Estimates, from a fitted model

ML-estimated heat of formation [eV/atom]:
Nd5Y3O12: -3.81
Ca9HoIn3As10: -1.10
CuSb2(H4O3)6: -1.09
Er2Zn2O5: -2.98
Cs5SnAs4BrO10: -1.79
Sm2O2Si2: -2.26
NaPS3: -0.71
yttrium disulfide: -2.00